compound & symmetry & system & functional & formation energy of a pair of neighbouring anti-site defects [eV] \\
\hline
B1 Be2 C6 Ti6 & R$\bar{3}$m & beryllium–titanium anti-site defect pair, charge: 0 & ML-r²SCAN & 2.93 \\